Estimated by a model fitted to DFT

ML-predicted r2SCAN run on ZrO2, interstitial Sb atom, q = +1, tetragonal finished: hopping barrier for long-range diffusion = 1.27 eV
ML-estimated r2SCAN run on bixbyite Sc2O3, substitutional Ta on the Sc sublattice diffusing with a Sc vacancy [-2] finished: hopping barrier for long-range diffusion = 3.21 eV
surrogate HSE06 run on monoclinic HfO2 (P21/c), interstitial Cu beside a vacancy on the Hf site finished: binding energy (positive if they attract) (Fermi level at the conduction band's bottom) = 1.54 eV
surrogate HSE06 run on corundum (Al2O3), substitutional Zn on the Al site and Na occupying one Al site on neighbouring sites (remark: shallow levels aren't counted) finished: transition level below conduction band (+1/0) = 7.46 eV
ML-estimated HSE06 run on zinc-blende GaAs (F-43m), complex of Ca at a site normally held by Ga and As on the Ga sublattice at nearest-neighbour separation finished: binding energy (positive if they attract) (As_Ga(+2) + Ca_Ga(-1) → As_Ga–Ca_Ga(+1)) = 0.7 eV
estimated r2SCAN run on WSe2, P atom at an interstitial site carrying total charge -1, bulk 2H finished: migration barrier = 1.16 eV
estimated HSE06 run on ZrSiO4 (I41/amd), oxygen in place of one silicon atom paired with scandium at a zirconium site (remark: shallow levels aren't counted) finished: ε(-3/-4) above the valence band maximum = 6.03 eV
ML-estimated HSE06 run on bixbyite In2O3 (Ia-3), substitutional Be on the In sublattice next to a Ga atom occupying an In site finished: binding energy in the neutral charge state = 0.12 eV
ML-r2SCAN run on CdTe (F-43m), Pt_int in charge state +1, zinc-blende finished: kinetic barrier to long-range diffusion = 0.47 eV
ML-predicted HSE06 run on zinc-blende SiGe, nearest-neighbor pair of interstitial N and As substituting for Si, an ordered alloy finished: binding energy of the complex formed via As_Si(+1) + N_i(-1) → As_Si–N_i(0) = 0.54 eV
estimated HSE06 run on crystalline InGaZnO4, with Ga and Zn ordered in rows, As on Ga's site next to Ca on Zn's site (remark: shallow levels aren't counted) finished: depth of the +2/0 level below the CBM = 0.28 eV
ML-predicted HSE06 run on zinc-blende InP, P_In-Ti_In complex finished: equilibrium binding energy at mid-gap = -0.26 eV
ML-estimated HSE06 run on β-Si3N4, N at an interstitial site as a nearest neighbour of the Y_Si substitutional defect (remark: shallow levels aren't counted) finished: (+2/+1) level measured from the valence band maximum = 0.48 eV
ML-HSE06 run on ZnS (F-43m), As in interstitial configuration carrying total charge +3, zinc-blende finished: migration barrier = 1.4 eV
ML-estimated HSE06 run on sinoite (Si2N2O), first-neighbour pair formed by the W-on-Si substitution and P at a site normally held by N (remark: shallow levels aren't counted) finished: thermodynamic +1/0 level above the valence band = 2.95 eV
surrogate HSE06 run on 4H-SiC, O on C's site next to interstitial Cl finished: pair binding energy at total charge +1 = 3 eV
ML-predicted HSE06 run on wurtzite AlN (P63mc), Re on Al's site next to interstitial O finished: binding energy of the complex formed via Re_Al(0) + O_i(-2) → Re_Al–O_i(-2) = 0.82 eV
ML-predicted r2SCAN run on C (Fd-3m), Co migration by the vacancy mechanism, diamond-cubic, on C's site, paired with a vacancy of C, charge +1 finished: energy barrier for diffusion (excluding formation) = 7.55 eV
ML-predicted HSE06 run on wurtzite ZnO, missing Zn atom paired with interstitial Li finished: fixed-charge binding energy (q = -1) = 2.51 eV
ML-HSE06 run on anatase TiO2, Ca occupying one Ti site in the first coordination shell of the Na_Ti substitutional defect finished: charge-conserving binding energy for Ca_Ti(-2) + Na_Ti(-1) → Ca_Ti–Na_Ti(-3) = 0.22 eV
ML-estimated HSE06 run on β-Ga2O3, Fe substituting for Ga as a nearest neighbour of Cu occupying one Ga site finished: association energy for Cu_Ga(-1) + Fe_Ga(0) → Cu_Ga–Fe_Ga(-1) = 0.21 eV
ML-estimated HSE06 run on fluorite CaF2, nearest-neighbour configuration of the Cu interstitial and a single Te atom replacing F (remark: shallow levels aren't counted) finished: +2/+1 ionization level above the VBM = 3.27 eV
surrogate HSE06 run on CuAu-I ordered InGaAs2 (P-4m2), Sc on In's site next to interstitial Na, an ordered alloy finished: binding energy in the neutral charge state = 0.01 eV
surrogate HSE06 run on α-quartz SiO2, nearest-neighbour pair of the F_i defect and the S-on-O substitution finished: binding energy, neutral complex from neutral partners = 1.96 eV